## Be35PdO36 (space group Cm), (001) face, from the bulk band edges
ML-HSE results
valence band maximum below the vacuum level: 6.82 eV

## C14H8Cl5O3PAl (space group P-1)
ML-HSE results
predicted energy band gap: 3.55 eV

## P4/mmm BaNb7O9(001) on P-3m1 Sb2Te(0001)
ML-r2SCAN+rVV10 results
remark: this method failed a lab check
work of separation W_sep: 0.77 J m⁻²

## Sb2MgMn3N8 (space group P4_332)
ML-r2SCAN+U results
average electron effective mass: 0.81 m0

## Ge7Si25 (space group P1), Ga_Ge center, under the most favorable growth conditions for the defect
ML-r2SCAN with HSE06 band edges results
remark: further charges may be stable
formation energy ΔE_f with the Fermi level at the center of the bandgap: 0.27 eV

## SrPd3Si5 (space group R3m)
ML-r²SCAN results
predicted energy band gap: 0.00 eV

## a-Al2O3 with a largely disordered AlSr metal gate, interfacial oxygen 4.5 nm⁻²
ML-r²SCAN results
remark: a learned potential made the glass; this method failed a lab check
metal gate effective work function: 3.07 eV

## face-centered cubic Al, Co in dilute solid solution
ML-r²SCAN results
heat of solution ΔH_sol from the pure element: -0.71 eV

## Ba0.5Pb0.5Hf0.25Sn0.75O3/Ba0.5Pb0.5SnO3 heterostructure (substrate: KNbO3(001))
an ML model of a dielectric-dependent hybrid with spin–orbit coupling results
remark: this method failed a lab check
ΔE_c (second layer relative to the first layer): -1.08 eV

## PmCuOSe (space group P4/nmm)
ML-QSGW results
remark: 4f levels left out
predicted energy band gap: 3.21 eV

## AgBTe2 (space group Pna21)
ML-r²SCAN results
average electron effective mass: 0.48 m0

## PdEuS2O6 (space group P4/mmm)
ML-HSE results
predicted energy band gap: 0.21 eV